Machine-learning estimates, not calculations

hexagonal PbI2(0001)/monoclinic PbTi3O7(001) stack
functional: surrogate r²SCAN+rVV10
work per unit area to separate the interface into two free surfaces: 0.27 J/m2